Estimates for ideal, clean interfaces

| compound | method | work of separation (WoS) [J/m²] |
|---|---|---|
| tetragonal Ba2ZnN2(001) on cubic MgSe2(100) | surrogate r2SCAN+rVV10 | 0.72 |
| Fm-3m CaS(100) on F-43m VFeSb(110) | surrogate r2SCAN+rVV10 | 0.82 |
| hexagonal zinc oxide (11-20) on orthorhombic antiperovskite Ba3GeO(010) | surrogate r2SCAN+rVV10 | 1.28 |
| cubic ScAuSn(100) on cubic boron phosphide (100) | surrogate r2SCAN+rVV10 | 2.07 |